These calculated values have been blurred a little, so none is exact

compound & space group & case & functional & remark & result \\
\hline
monoclinic HfO2 & P21/c & F on O's site next to Zr on Hf's site & approximate HSE06 & - & transition level ε(+1/0) measured from the VBM 5.37 eV \\
4H-silicon carbide & P6$_3$mc & silicon-germanium pair (Si$_\text{C}$–Ge$_\text{Si}$) & approximate HSE06 & Ge_Si–Si_C(0) can rearrange into a lower defect & association energy ((Ge$_\text{Si}$–Si$_\text{C}$)$^{×}$ from Ge$_\text{Si}^{×}$ + Si$_\text{C}^{×}$, > 0 is attractive) 0.26 eV \\